Estimates, from a fitted model

# ML-estimated Debye characteristic temperature [K]; ML-estimated volume per atom [Å³ per atom]; ML-estimated enthalpy of formation [eV atom⁻¹]; ML-estimated bulk modulus [GPa]; ML-estimated heat conductivity [W m⁻¹ K⁻¹]
Nb3Rh0.96Co0.04 | 390 16.77 -0.28 222 20
Tl4In5S13 | 190 24.6 -0.55 34.7 0.9
copper neodymium silicide (Cu2NdSi2) | 420 16.34 -0.60 109 48
Hf0.3Ta0.7 intermetallic (Im-3m, No. 229) | 190 19.47 -0.05 150 22
Al0.75Ga0.25NaO6Si2 | 730 10.31 -3.07 129 4.6
erbium palladium silicide (ErPdSi) (F-43m, No. 216) | 290 18.05 -1.03 126 13
lanthanum germanide (LaGe2) | 240 23.4 -0.71 71 14
PrAl3Pt intermetallic | 340 19.22 -0.90 101 23
Cr1.02Au3.98 intermetallic (I4/m, No. 87) | 190 16.57 -0.03 141 33
Zr0.1Ta0.9 intermetallic | 250 18.63 -0.04 180 30
BiInMnBaO6 | 360 13.44 -2.02 127 1.6
Ni2Co1.6In0.4 intermetallic | 380 11.78 -0.06 171 72
CuCo4SrSi4O14 | 530 11.57 -2.39 125 3.2
aluminum bismuth selenide (AlBi5Se) | 130 31.4 -0.19 33.0 4.1
lutetium zirconium oxide (Lu2Zr2O7) | 500 12.80 -3.80 171 1.8
SrEu | 130 51.1 -0.07 11.8 10
bismuth palladium tantalum oxide (BiPdTaO6) | 350 12.92 -1.75 146 3.0
BiPt2 intermetallic | 180 18.58 -0.16 164 11
HfGePd | 340 16.68 -0.88 167 4.6
gadolinium cadmium silicide (GdCd4Si8) | 340 19.57 -0.06 79 12
dysprosium chromium silicide (DyCr6Si6) | 640 13.42 -0.39 151 5.4
LaCuSi2 | 430 18.84 -0.63 100 22
barium chromium rhodium arsenide (Ba0.85Cr0.18Rh3.82As12) | 320 18.96 -0.49 117 3.1
CuLaAsO | 310 17.60 -1.96 96 2.6
Ba0.9Sr0.1LaNiO4 | 350 13.95 -2.69 119 3.3
Co6Ta6C | 360 13.40 -0.31 271 2.9
BaSi3Ag | 370 21.1 -0.29 67 28
Re0.14Fe0.86 intermetallic | 430 12.13 0.04 182 19
Nd3Ge4Ni4 | 300 18.15 -0.75 109 8
ordered Ga0.875Al0.125Sb | 270 28.6 -0.23 57 12
B2HfIr2 | 270 12.11 -0.73 277 12
Sc5Al17Mn4Si6 | 550 15.69 -0.45 112 10